Properties predicted by machine learning:

When monoclinic AgS₂O₆F₂ (silver(II) fluorosulfate) in P2₁/c, No. 14 is calculated with ML-DFT-r2SCAN (remark: without LO-TO splitting), the highest Γ-point phonon frequency is 1285 cm^-1.
When the (111) surface of MnY2S4 in Fd-3m (from the bulk band edges) is calculated with ML-DFT-HSE06, the ionization potential (IP) is 5.49 eV.
We ran ML-DFT-HSE06 on Si₁₃Te₇₈Se₉ glass (remark: a learned potential made the glass) and found that its predicted Eg excluding tail states is 1.39 eV.
We ran ML-DFT-r2SCAN on the point defect V(O)⁰ in tetragonal Sr₂FeAlPO₃ in P4/nmm, No. 129 (O-rich) and found that its formation energy E_f is 6.07 eV.
When tetragonal AcSbSiO₆ in I4̄m2, No. 119 is calculated with ML-r2SCAN, quasi-harmonic to first order, the r²SCAN orientation-averaged coefficient of linear thermal expansion at 300 K is 2.8 ppm/°C.
When Nb on Zr's site in ZrGeO4 in I41/a is calculated with ML-r2SCAN with HSE06 band edges (remark: further charges may be stable), the (0/-) charge transition level above the VBM is 5.47 eV.
When amorphous C50B42H8 at 1.727 g/cm³ is calculated with ML-r2SCAN+rVV10 (remark: a learned potential made the glass), the energy of formation from the elements is 0.38 eV per atom.
When P41212 SiO2(101) on Cmc21 BaMgF4(010) is calculated with ML-r2SCAN+rVV10 (remark: this method failed a lab check), the work of separation is 1.38 J m⁻².
When In₀.₃₇₅Ga₀.₆₂₅As₀.₁₂₅Sb₀.₈₇₅/GaSb, (110) orientation, at the in-plane lattice constant of GaAs₀.₂₅Sb₀.₇₅ is calculated with ML-HSE06 + SOC (remark: this method failed a lab check), the valence-band offset (In₀.₃₇₅Ga₀.₆₂₅As₀.₁₂₅Sb₀.₈₇₅ minus GaSb) is 0.07 eV.
When HfGa3 on Ga2AsSb(001) is calculated with ML-r2SCAN with HSE06 band edges (remark: this method failed a lab check), the Schottky barrier Φn is 0.10 eV.
When monoclinic C₃H₈ClNO₂ in P2₁/c, No. 14 is calculated with ML-r2SCAN+rVV10, the hole effective mass mp* is 8.0 m₀.
We ran ML-DFT-r2SCAN on rhombohedral KU₄Hf₅P₁₀ in R3̄m, No. 166 and found that its formation energy per atom is -1.30 eV per atom.
When interstitial S in Ca23MgHf4O32 in Cmmm is calculated with an ML model of the study of a defect (r2SCAN, against HSE06's band edges, with one trapped carrier's self-interaction removed) (remark: further charges may be stable), the defect formation energy E_f (EF at midgap, most favorable chemical potentials) is 3.46 eV.
We ran ML-DFT-HSE06 on GeSi6C7 in P63 and found that its predicted band gap is 3.20 eV.
When Cs2PdICl5 in I4mm is calculated with ML-r2SCAN+rVV10, the predicted band gap is 0.71 eV.
We ran ML-DFT-r2SCAN on Ni₃Ta/a-ZrO₂ (remark: a learned potential made the glass; this method failed a lab check) and found that its effective metal work function is 4.21 eV.